Calculated results with some random noise added

wurtzite ZnO, Cu on the Zn sublattice in the first coordination shell of substitutional Li on the Zn site by approximate HSE06 -> 0/-1 thermodynamic level (from VBM) 0.45 eV
β-Ga2O3, Li substituting for Ga adjacent to one Ca atom in place of a host Ga atom by approximate HSE06 -> location of ε(-1/-2) above the valence band edge 2.57 eV
β-Si3N4 [P63/m], interstitial H next to interstitial O by approximate HSE06 (remark: the host may rearrange around H_i–O_i(-1)) -> transition level above valence band (+1/-1) 0.64 eV
zircon, ZrSiO4, H interstitial adjacent to an empty Si lattice site by approximate HSE06 (remark: the host may rearrange around v_Si–H_i(0)) -> (0/-3) level measured from the valence band maximum 2.64 eV
cubic Y2O3 [Ia-3], V_O-V_Y complex by approximate HSE06 (remark: at or just beyond a band edge in HSE06) -> -3/-4 charge-state transition energy above the VBM 5.69 eV
zinc-blende GaAs [F-43m], empty As lattice site next to the H_i defect by approximate HSE06 (remark: v_As–H_i can rearrange into a lower defect) -> transition level above valence band (+2/0) 0.32 eV
baddeleyite-type HfO2, substitutional Ba on the Hf sublattice paired with Nb at a Hf site by approximate HSE06 (remark: the host may rearrange around Ba_Hf–Nb_Hf(+2); a lower state of Ba_Hf–Nb_Hf(+2) may be missing; the host may rearrange around Ba_Hf–Nb_Hf(+1)) -> position of the +2/+1 level above the VBM 0.41 eV
monoclinic ZrO2, Nb at a site normally held by Zr paired with the Ca_Zr substitutional defect at nearest-neighbour distance by approximate HSE06 -> (-1/-2) level measured from the valence band maximum 4.19 eV
wurtzite GaN [P63mc], vacancy of Ga next to a vacancy of N by approximate HSE06 (remark: a lower state of v_Ga–v_N(+2) may be missing) -> position of the +2/+1 level above the VBM 0.51 eV
wurtzite AlN, nearest-neighbor pair of substitutional S on the N sublattice and a Ca atom occupying an Al site by approximate HSE06 -> +1/0 thermodynamic level (from VBM) 0.41 eV
rock-salt MgO, B-on-Mg substitution adjacent to the F_O substitutional defect by approximate HSE06 (remark: B_Mg–F_O can rearrange into a lower defect) -> (0/-1) level measured from the valence band maximum 5.84 eV
hafnon, HfSiO4, single O vacancy immediately neighbouring Si at a site normally held by Hf by approximate HSE06 -> thermodynamic -1/-2 level above the valence band 5.67 eV
zinc-blende GaP [F-43m], complex of the P vacancy and O occupying one P site at nearest-neighbour separation by approximate HSE06 (remark: the host may rearrange around O_P–v_P(+2); the host may rearrange around O_P–v_P(0); O_P–v_P can rearrange into a lower defect) -> transition level for +2/0 relative to the VBM 0.17 eV
bixbyite In2O3, complex of Ti on the In site and an extra, interstitial O atom by approximate HSE06 -> +2/+1 level, VBM-referenced 0.38 eV
2H-WSe2 [P63/mmc], N_Se substitutional defect directly beside the W monovacancy by approximate HSE06 -> ε(-2/-3) above the valence band maximum 1.45 eV
h-BN, B substituting for N by approximate HSE06 (remark: B_N(+1) may not be converged) -> ε(+1/0) above the valence band maximum 0.21 eV
alpha-Al2O3 [R-3c], N_O-Si_Al complex by approximate HSE06 -> transition level above valence band (+3/+2) 0.36 eV
CaF2 [Fm-3m], nearest-neighbor pair of a F atom at an interstitial site and a Ca vacancy by approximate HSE06 (remark: the host may rearrange around v_Ca–F_i(+1)) -> (+1/0) level measured from the valence band maximum 0.91 eV
cuprite Cu2O, substitutional Zn on the Cu sublattice next to a H_i interstitial by approximate HSE06 -> +2/+1 level, VBM-referenced 0.27 eV
B3 AlAs, silicon atom occupying an aluminum site next to a missing arsenic atom by approximate HSE06 (remark: Si_Al–v_As(-2) can rearrange into a lower defect; Si_Al–v_As can rearrange into a lower defect; at or just beyond a band edge in HSE06) -> energy of the -1/-2 transition above the valence band top 1.86 eV
bixbyite Sc2O3, 1NN complex of interstitial H with a single O vacancy by approximate HSE06 (remark: the atom fills the vacancy) -> transition level above valence band (0/-1) 5.07 eV
diamond, vacant C site with B substituting for C as its nearest neighbour by approximate HSE06 -> E(+1/0) − E_VBM 0.99 eV
wurtzite BeO [P63mc], H interstitial in the first coordination shell of one B atom in place of a host Be atom by approximate HSE06 -> +2/0 ionization level above the VBM 4.21 eV
Si2N2O [Cmc21], silicon vacancy by approximate HSE06 (remark: a lower state of v_Si(+1) may be missing; v_Si can rearrange into a lower defect) -> position of the +1/0 level above the VBM 1.3 eV
diamond cubic Si, single N atom replacing Si immediately neighbouring Al on the Si sublattice by approximate HSE06 -> transition level for 0/-1 relative to the VBM 0.94 eV
anatase TiO2 [I41/amd], H_i interstitial beside substitutional Al on the Ti sublattice by approximate HSE06 -> transition level above valence band (+1/0) 0.65 eV
CuAu-I ordered InGaAs2 [P-4m2], vacancy on the In sublattice in the first coordination shell of a single Te atom replacing As, an ordered alloy by approximate HSE06 -> 0/-1 level, VBM-referenced 0.06 eV
quartz (SiO2) [P3221], extra F atom between lattice sites in the first coordination shell of a single Mg atom replacing Si by approximate HSE06 (remark: Mg_Si–F_i(-3) may not be converged; Mg_Si–F_i can rearrange into a lower defect) -> location of ε(-2/-3) above the valence band edge 5.24 eV
α-quartz GeO2 [P3121], Al_Ge-H_i complex by approximate HSE06 -> position of the +1/0 level above the VBM 0.39 eV
zinc-blende GaSb, Ga_Sb substitution by approximate HSE06 (remark: Ga_Sb(0) may not be converged; Ga_Sb(-1) may not be converged) -> transition level above valence band (0/-1) 0.06 eV
zinc-blende SiGe, complex of a Ge vacancy and the Ge vacancy, an ordered alloy by approximate HSE06 (remark: v_Ge–v_Ge(0) can rearrange into a lower defect; v_Ge–v_Ge(-1) can rearrange into a lower defect) -> 0/-1 level, VBM-referenced 0.91 eV
Hf0.5Zr0.5O2 in hafnia's polar orthorhombic form, with Hf and Zr in alternate (001) planes, silicon atom occupying a hafnium site paired with a vacant zirconium site by approximate HSE06 (remark: the host may rearrange around Si_Hf–v_Zr(-1); Si_Hf–v_Zr(-4) may not be converged; Si_Hf–v_Zr can rearrange into a lower defect) -> ε(-1/-4) − E_V 1.56 eV